Estimates for ideal, clean interfaces

Ir(001) on Mo2N(001) (anti-anatase structure)
functional: estimated r²SCAN+rVV10
remark: this method has passed no lab check, and failed one on pairs that react
work of separation: 4.57 J/m2

P6/mmm ThIr5(10-10) on P21/c HfO2(10-1)
functional: estimated r²SCAN+rVV10
remark: this method failed a lab check: work of separation
work of separation: 2.29 J/m2